- HgZnO2 [R-3m], at 300 K: ML-r2SCAN meta-GGA lattice thermal diffusivity 3.29 mm²/s
- As2SnTe4 [P21/c], at 300 kelvin: ML-r2SCAN meta-GGA lattice thermal diffusivity 0.50 mm²/s
- Ca3InP3 [Cmce], at 300 K: ML-r2SCAN meta-GGA lattice thermal diffusivity 1.19 mm²/s
- S7Sn2Sr3 [Pbam], at 300 kelvin: ML-r2SCAN meta-GGA lattice thermal diffusivity 1.13 mm²/s